ML estimates for real and hypothetical materials.

## C2/m NbSb2(001)/I-42m Cu2HgGeS4(001) contact
ML-r2SCAN+rVV10 with HSE06 band edges results
remark: this method failed a lab check
electron Schottky barrier: 0.38 eV